Estimates for ideal, clean interfaces

LaNi$_2$(100)/WC(10$\bar{1}$1) was studied in estimated r2SCAN+rVV10, where its ideal work of separation equals 3.61 J/m2.
Nb$_2$C(0001) with a Zn(0001) overlayer was studied in estimated r2SCAN+rVV10 (remark: this method has passed no lab check, and failed one on pairs that react), where its ideal work of separation equals 3.39 J/m2.
PtCoO$_2$(0001)/BaAg$_5$(0001) was studied in estimated r2SCAN+rVV10, where its ideal work of separation equals 3.52 J/m2.
CuAu$_3$(100)/ThTe(110) was studied in estimated r2SCAN+rVV10, where its ideal work of separation equals 2.31 J/m2.
Within estimated r2SCAN+rVV10, Ni$_3$Si(100)/TiSi(210) is found to have an ideal work of separation of 4.69 J/m2.
Nb$_3$Au(110)/LuRh$_2$(110) was studied in estimated r2SCAN+rVV10, where its ideal work of separation equals 5.45 J/m2.
Ti$_2$AlN(0001)/CaP(10$\bar{1}$0) was studied in estimated r2SCAN+rVV10 (remark: this method failed a lab check: work of separation), where its ideal work of separation equals 2.94 J/m2.
NbRu(111)/Ta$_5$B$_6$(010) was studied in estimated r2SCAN+rVV10, where its ideal work of separation equals 5.92 J/m2.